Predictions of a model fitted to DFT (not calculations):

crystal  method  remark  Young's modulus of elasticity [GPa]
a-Ga$_{39.1}$Zr$_{8.6}$O$_{5.2}$N$_{47.1}$  ML-r2SCAN+rVV10  a learned potential made the glass  146
amorphous nickel-phosphorus alloy (72 at.% Ni and 28 at.% P)  ML-DFT-r2SCAN  a learned potential made the glass; the modulus is about 15% above a fully relaxed glass's  122
amorphous germanium-antimony-tellurium (8 at.% Ge, 23 at.% Sb and 69 at.% Te)  ML-r2SCAN+rVV10  a learned potential made the glass  21.0
a-IGTO (In:Sn:Ga = 43:32:25)  ML-r2SCAN+rVV10  a learned potential made the glass  117
amorphous Ti65Ta25Al10 oxide  ML-r2SCAN+rVV10  a learned potential made the glass  113
amorphous Co65K35 oxide  ML-r2SCAN+rVV10  a learned potential made the glass  42.7
amorphous germanium-silicon-arsenic-selenium (5 at.% Ge, 17 at.% Si, 33 at.% As and 45 at.% Se)  ML-r2SCAN+rVV10  a learned potential made the glass  17.2
amorphous magnesium-antimony-selenium (17 at.% Mg, 30 at.% Sb and 53 at.% Se)  ML-r2SCAN+rVV10  a learned potential made the glass  27.6
amorphous niobium-tellurium-selenium (32 at.% Nb, 22 at.% Te and 46 at.% Se)  ML-r2SCAN+rVV10  a learned potential made the glass  35.3
a-Zr$_{24.7}$Mg$_{5.7}$Ga$_{2.8}$Nb$_{2.1}$O$_{64.7}$  ML-r2SCAN+rVV10  a learned potential made the glass  133
amorphous lanthanum-antimony-selenium (31 at.% La, 22 at.% Sb and 47 at.% Se)  ML-r2SCAN+rVV10  a learned potential made the glass  40.0
amorphous tungsten-zinc-iron alloy (60 at.% W, 34 at.% Zn and 6 at.% Fe)  ML-DFT-r2SCAN  a learned potential made the glass; the modulus is about 15% above a fully relaxed glass's  168
amorphous nickel-silicon-nitrogen (29 at.% Ni, 27 at.% Si and 44 at.% N, 3.314 g/cc)  ML-r2SCAN+rVV10  a learned potential made the glass  304
amorphous Ge74Ta20Co6 oxide  ML-r2SCAN+rVV10  a learned potential made the glass  56
a-Si:H (50 at.% H, 1.916 g/cc)  ML-r2SCAN+rVV10  a learned potential made the glass  59
amorphous Si54Co46 oxide  ML-r2SCAN+rVV10  a learned potential made the glass  64
a-Nb$_{20.4}$Ga$_{9.6}$La$_{1.9}$O$_{68.2}$  ML-r2SCAN+rVV10  a learned potential made the glass  73
a-Bi$_{24.5}$P$_{6.7}$W$_{3.9}$O$_{65}$  ML-r2SCAN+rVV10  a learned potential made the glass  44.9
a-(Al$_{0.85}$B$_{0.15}$)$_2$O$_3$  ML-r2SCAN+rVV10  a learned potential made the glass  149
amorphous titanium-zirconium alloy (58 at.% Ti and 42 at.% Zr)  ML-DFT-r2SCAN  a learned potential made the glass; the modulus is about 15% above a fully relaxed glass's  72
amorphous tungsten-titanium alloy (63 at.% W and 37 at.% Ti)  ML-DFT-r2SCAN  a learned potential made the glass; the modulus is about 15% above a fully relaxed glass's  157
amorphous aluminum-nickel-boron-nitrogen (36 at.% Al, 32 at.% Ni, 13 at.% B and 19 at.% N, 2.899 g/cc)  ML-r2SCAN+rVV10  a learned potential made the glass  244
amorphous Ge86Ni14 oxide  ML-r2SCAN+rVV10  a learned potential made the glass  46.2
amorphous Al80Nb17Ti3 oxide  ML-r2SCAN+rVV10  a learned potential made the glass  147
amorphous Ge22In20S47Te11  ML-r2SCAN+rVV10  a learned potential made the glass  32.9
amorphous Ca55Si36Zr9 oxide  ML-r2SCAN+rVV10  a learned potential made the glass  77
amorphous In53Sn26Si21 oxide  ML-r2SCAN+rVV10  a learned potential made the glass  102
a-La$_{21.2}$Hf$_{19.5}$O$_{36.2}$N$_{23.1}$  ML-r2SCAN+rVV10  a learned potential made the glass  99
a-Si$_{16.2}$Al$_{10.9}$Zr$_{8.1}$O$_{64.9}$  ML-r2SCAN+rVV10  a learned potential made the glass  91
a-Hf$_{22.7}$Ti$_{8.1}$B$_3$O$_{66.2}$  ML-r2SCAN+rVV10  a learned potential made the glass  137
a-Hf$_{23.5}$Ca$_{14.4}$Mg$_{7.2}$O$_{27.4}$N$_{27.4}$  ML-r2SCAN+rVV10  a learned potential made the glass  116
a-Zr$_{22.8}$K$_{11.2}$Al$_6$O$_{60.1}$  ML-r2SCAN+rVV10  a learned potential made the glass  84